cobalt mononitride (CoN) (space group P-6m2) by ML-r²SCAN -> vibrational free energy at 1000 K -193 meV/atom
RaTm2Se4 (space group Pnma) by ML-r2SCAN+rVV10 -> vibrational free energy at 1000 K -482 meV/atom
SrScNaSe2S (space group Cmcm) by ML-r²SCAN -> vibrational free energy at 1000 K -413 meV/atom
MnCu4Si2Te7 (space group P1) by ML-r²SCAN -> vibrational free energy at 1000 K -453 meV/atom